ML-r²SCAN+rVV10 predicts that Se13H13F2NO (space group P21) has an E(VB) − E(VB−1) of 0.005 eV.

ML-r²SCAN+rVV10 predicts that CdRb6Br6Cl2 (space group P2_1) has an E(VB) − E(VB−1) of 0.001 eV.

ML-r²SCAN+rVV10 predicts that AlKS3O6Cl4 (space group P31m) has an E(VB) − E(VB−1) of 0.003 eV.

ML-r²SCAN+rVV10 gives C17H15BrTe (space group P-1) an E(VB) − E(VB−1) of 0.045 eV.